These calculated values have been blurred a little, so none is exact.

Checked the approximate r2SCAN unrelaxed work of adhesion for W3Os on amorphous ZrO2 (remark: a learned potential made the glass) and got 3.3 J m-2.
Entry for monolayer WSi2N4 on Ir(111): approximate r²SCAN+rVV10 rigid work of separation = about 0.98 J m-2.
Next is the Sn3Rh/ZrO2 interface (remark: a learned potential made the glass), where approximate r2SCAN puts the unrelaxed work of adhesion at about 0.23 J m-2.
The approximate r2SCAN unrelaxed work of adhesion for the crystalline Lu/Al2O3 interface, with 2 O/nm² at the interface (remark: a learned potential made the glass) is about 4.5 J m-2.
Estimated unrelaxed work of adhesion for the crystalline Ir3Ru/ZrO2 interface, with 7 O/nm² at the interface (remark: a learned potential made the glass) (approximate r2SCAN): about 1.71 J m-2.
In the approximate r2SCAN description of crystalline MoTi on amorphous Al2O3 (remark: a learned potential made the glass), the unrelaxed work of adhesion is 3.48 J m-2.
With the approximate r2SCAN functional, the unrelaxed work of adhesion for BiNi on amorphous Al2O3 (remark: a learned potential made the glass) works out to 0.8 J m-2.
Method: approximate r2SCAN; property: unrelaxed work of adhesion; structure: the crystalline NbTiC2/Al2O3 interface (remark: a learned potential made the glass); value: about 1.31 J m-2.
In the approximate r²SCAN+rVV10 description of monolayer MoSSe (S side down) on Rh(111), the rigid work of separation is about 1.6 J m-2.
